Learned estimates of DFT results (not calculations):

Calculations on a (100)-oriented surface of SrZn2MoN4 [Pnma] with ML-r²SCAN yield an ionization potential of 4.03 eV.

Calculations on the neutral N vacancy (V_N) in Ba24B7N23 [P4mm] (N-rich) with ML-r²SCAN yield a ΔEf of 0.45 eV.